A fitted model's guesses for real and hypothetical materials:

the junction between GaP0.6875As0.3125 and GaSb0.4375As0.5625 grown on GaSb(001) was studied in ML-HSE06 + spin-orbit coupling (remark: this method failed a lab check), where its hole barrier from the first layer into the second equals -0.22 eV.
the junction between Ga0.6875In0.3125As and In0.5625Al0.125Ga0.3125As0.5P0.5 grown on InP(001) was studied in ML-HSE06 + spin-orbit coupling (remark: this method failed a lab check), where its hole barrier from the first layer into the second equals 0.28 eV.
Within ML-HSE06 + spin-orbit coupling, the junction between Ga0.0625In0.9375As and In0.3125Al0.6875As0.25Sb0.75 grown on GaSb(001) (remark: this method failed a lab check) is found to have a hole barrier from the first layer into the second of -0.23 eV.
Within ML-HSE06 + spin-orbit coupling, the junction between In0.25Al0.0625Ga0.6875Sb and AlSb grown on AlSb(001) (remark: this method failed a lab check) is found to have a hole barrier from the first layer into the second of 0.48 eV.
the junction between In0.0625Al0.25Ga0.6875As0.125P0.875 and Ga0.5Al0.5As grown on Zn0.875Cd0.125Se(001) was studied in ML-HSE06 + spin-orbit coupling (remark: this method failed a lab check), where its hole barrier from the first layer into the second equals -0.11 eV.
Within ML-HSE06 + spin-orbit coupling, the junction between GaAs and Al0.4375Ga0.5625As0.1875P0.8125 grown on Al0.25Ga0.75As(001) (remark: this method failed a lab check) is found to have a hole barrier from the first layer into the second of 0.49 eV.
Within ML-HSE06 + spin-orbit coupling, the junction between Ga0.75Al0.25As and Al0.4375In0.5625P grown on GaAs(110) (remark: this method failed a lab check) is found to have a hole barrier from the first layer into the second of 0.54 eV.
the junction between Al0.8125In0.1875P and Ga0.1875Al0.8125P grown on GaP(110) was studied in ML-HSE06 + spin-orbit coupling (remark: this method failed a lab check), where its hole barrier from the first layer into the second equals 0.13 eV.
Within ML-HSE06 + spin-orbit coupling, the junction between Al0.375In0.625As and In0.25Al0.75As0.5Sb0.5 grown on InP(110) (remark: this method failed a lab check) is found to have a hole barrier from the first layer into the second of -0.35 eV.
Within ML-HSE06 + spin-orbit coupling, the junction between Cd0.375Zn0.625Se and InP grown on Zn0.625Cd0.375Se(001) (remark: this method failed a lab check) is found to have a hole barrier from the first layer into the second of -0.40 eV.
the junction between Ga0.8125In0.1875As and Ga0.1875Al0.8125As grown on GaAs(001) was studied in ML-HSE06 + spin-orbit coupling (remark: this method failed a lab check), where its hole barrier from the first layer into the second equals 0.55 eV.
Within ML-HSE06 + spin-orbit coupling, the junction between Ga0.8125In0.1875Sb and Ga0.875Al0.125Sb grown on In0.125Al0.875Sb(001) (remark: this method failed a lab check) is found to have a hole barrier from the first layer into the second of 0.03 eV.